- Ge₃₂Br₂₆S₂ in P1̄: ML-r²SCAN+rVV10 hole mass 1.06 m_e
- HgCdZnF₆ in P3̄1c: ML-r2SCAN hole mass 2.48 m_e
- InCrTeO₆ in P321: ML-r2SCAN hole mass 11.8 m_e
- Pb₂In₃PaSe₆ in C2/c: ML-r²SCAN+rVV10 hole mass 0.58 m_e
- Na₆PdBr₈ in Fm3̄m: ML-r2SCAN hole mass 3.5 m_e
- LiPbSbO₄ in Pna2₁: ML-r2SCAN hole mass 2.40 m_e
- Cu3Mn4O8 in C2/m: ML-r²SCAN+U hole mass 2.62 m_e
- LiMnPO₄ in P1̄: ML-r²SCAN+U hole mass 11.5 m_e
- LaSe₂At₂ in P1̄: ML-r²SCAN+rVV10 hole mass 1.78 m_e
- C₂₀H₃₂Cu₂N₆O₆P₂ in P1̄: ML-r²SCAN+rVV10 hole mass 16.6 m_e
- C₆H₉BrN₄O in P1̄: ML-r²SCAN+rVV10 hole mass 7.2 m_e
- LiNdS₂ in R3̄m: ML-r²SCAN+rVV10 hole mass 1.06 m_e
- AlGa3C12N20 in C2: ML-r²SCAN+rVV10 hole mass 6.2 m_e
- TaN2F5 in Imm2: ML-r²SCAN+rVV10 hole mass 13.7 m_e
- CsAlV₂O₇ in C2: ML-r²SCAN+U hole mass 4.2 m_e
- C₈H₂₄Cl₂N₂Sn₄ in P2₁/c: ML-r²SCAN+rVV10 hole mass 3.5 m_e